# Machine-learning estimates for real and hypothetical materials (not calculations)

Sr2CdGeTe4 (I-42m) (at 300 K) was studied in ML-r2SCAN+rVV10, where its 50% quantile of the κ_L-weighted phonon frequency distribution equals 35.2 cm-1. Within ML-r²SCAN, lead strontium molybdenum oxide (Pb2SrMoO6) (Fm-3m) (at 300 K) is found to have a 50% quantile of the κ_L-weighted phonon frequency distribution of 75.3 cm-1. Within ML-r²SCAN, lanthanum yttrium gold oxide (LaYAu2O8) (P-1) (at 300 K) is found to have a 50% quantile of the κ_L-weighted phonon frequency distribution of 51.6 cm-1. Within ML-r²SCAN, CH8GaN (C2/c) (at 300 K) is found to have a 50% quantile of the κ_L-weighted phonon frequency distribution of 40.8 cm-1. Within ML-r²SCAN, Mn2Be5V2Zn2O14 (Pm) (at 300 K) is found to have a 50% quantile of the κ_L-weighted phonon frequency distribution of 72.7 cm-1. Ag2NiPdO4 (P2/m) (at 300 K) was studied in ML-r2SCAN+U, where its 50% quantile of the κ_L-weighted phonon frequency distribution equals 84.2 cm-1. Within ML-r2SCAN+rVV10, Tl2CdGeTe4 (I-42m) (at 300 K) is found to have a 50% quantile of the κ_L-weighted phonon frequency distribution of 29.0 cm-1. ZrTiVO6 (P21/c) (at 300 K) was studied in ML-r2SCAN+U, where its 50% quantile of the κ_L-weighted phonon frequency distribution equals 80.5 cm-1. magnesium protactinium platinum fluoride (MgPaPtF11) (Pna2_1) (at 300 K) was studied in ML-r²SCAN, where its 50% quantile of the κ_L-weighted phonon frequency distribution equals 33.1 cm-1. Sr2MgBiAs (Cmc21) (at 300 K) was studied in ML-r2SCAN+rVV10, where its 50% quantile of the κ_L-weighted phonon frequency distribution equals 35.5 cm-1. Within ML-r2SCAN+U, Mn2SrFe(CO3)4 (P-1) (at 300 K) is found to have a 50% quantile of the κ_L-weighted phonon frequency distribution of 66.6 cm-1. Within ML-r2SCAN+U, chromium indium molybdenum oxide (CrInMoO6) (P4_2nm) (at 300 K) is found to have a 50% quantile of the κ_L-weighted phonon frequency distribution of 72.7 cm-1. Within ML-r2SCAN+rVV10, Ca3Sb2 (C2/m) (at 300 K) is found to have a 50% quantile of the κ_L-weighted phonon frequency distribution of 32.9 cm-1. Sr2MgSbN (Cmc2_1) (at 300 K) was studied in ML-r2SCAN+rVV10, where its 50% quantile of the κ_L-weighted phonon frequency distribution equals 53.1 cm-1. Cs2Li2GeO4 (P-1) (at 300 K) was studied in ML-r²SCAN, where its 50% quantile of the κ_L-weighted phonon frequency distribution equals 33.2 cm-1. Ca2Fe2SeSO2 (Pnma) (at 300 K) was studied in ML-r²SCAN, where its 50% quantile of the κ_L-weighted phonon frequency distribution equals 57.1 cm-1. Sr6CaZr(BO3)6 (R-3) (at 300 K) was studied in ML-r²SCAN, where its 50% quantile of the κ_L-weighted phonon frequency distribution equals 48.6 cm-1. GeSiSb2As2 (Pnma) (at 300 K) was studied in ML-r²SCAN, where its 50% quantile of the κ_L-weighted phonon frequency distribution equals 39.8 cm-1. Within ML-r2SCAN+rVV10, rubidium gold selenide (RbAuSe) (P-1) (at 300 K) is found to have a 50% quantile of the κ_L-weighted phonon frequency distribution of 23.4 cm-1. CaSb2O6 (P-31m) (at 300 K) was studied in ML-r²SCAN, where its 50% quantile of the κ_L-weighted phonon frequency distribution equals 82.6 cm-1. Within ML-r²SCAN, Cu6P2SnS8 (P-4m2) (at 300 K) is found to have a 50% quantile of the κ_L-weighted phonon frequency distribution of 33.1 cm-1. Sr2B2O5 (P212121) (at 300 K) was studied in ML-r²SCAN, where its 50% quantile of the κ_L-weighted phonon frequency distribution equals 48.1 cm-1. Within ML-r2SCAN+rVV10, Al2SeS2 (I4_1md) (at 300 K) is found to have a 50% quantile of the κ_L-weighted phonon frequency distribution of 35.6 cm-1. Within ML-r2SCAN+rVV10, Ba2GeSbAs (Cmc2_1) (at 300 K) is found to have a 50% quantile of the κ_L-weighted phonon frequency distribution of 28.3 cm-1.